Output of a DFT surrogate.

ML-r²SCAN gives the (10-11) surface of Ru5OsSi12 (space group R-3m) a CO adsorption energy (r2SCAN) of -1.56 eV. ML-r²SCAN predicts that the (1 0 0) surface plane of ZnTe (space group Pc) has a CO adsorption energy (r2SCAN) of -0.33 eV. an ML model of the study of adsorption in HSE06+D4 (starting from r2SCAN's structures) gives the (0001) surface of Ba3Pd2S (space group P63/mmc) a CO adsorption energy (HSE06+D4) of -0.96 eV. ML-RPBE predicts that the (20-1) surface of MnFe3Ga2 (space group C2/c) has a RPBE E_ad(CO) of -1.55 eV. an ML model of the study of adsorption in HSE06 (starting from r2SCAN's structures) gives the (0001) surface of Co2AlSn2 (space group P-3m1) an energy of adsorption of OH from the Heyd–Scuseria–Ernzerhof (HSE06) functional of 0.38 eV. ML-RPBE predicts that the (1 1 0) surface plane of VMo (space group Fd-3m) has a H adsorption energy (RPBE) of -0.74 eV. an ML model of the study of adsorption in HSE06+D4 (starting from r2SCAN's structures) predicts that the (1 0 0) surface plane of Ti3SiC (space group Pm-3m) has an E_ads(H) from HSE06+D4 of -0.99 eV. an ML model of the study of adsorption in HSE06 (starting from r2SCAN's structures) gives the (3 1 0) surface plane of Y4AlB4 (space group Cm) a HSE06 adsorption energy of S of -3.56 eV. ML-RPBE gives the (111) surface of Ni3In (space group Pm-3m) a H adsorption energy (RPBE) of -0.60 eV. an ML model of the study of adsorption in HSE06 (starting from r2SCAN's structures) predicts that the (1 0 2) surface plane of RbAl8ZnNi3 (space group I-42m) has a HSE06 adsorption energy of S of -2.04 eV. an ML model of the study of adsorption in HSE06 (starting from r2SCAN's structures) gives the (100) surface of Yb2W2C3 (space group C2/m) a HSE06 adsorption energy of H of -1.30 eV. ML-r²SCAN predicts that the (1 1 0) surface plane of HfFe4Al8 (space group I4/mmm) has an OH adsorption energy (r2SCAN) of -1.46 eV.